Cu2CoSiS4 (space group I-42m, tetragonal)
functional: ML-r2SCAN+rVV10 shifted to the HSE06 gap
refractive index n (λ = 589 nm): 3.01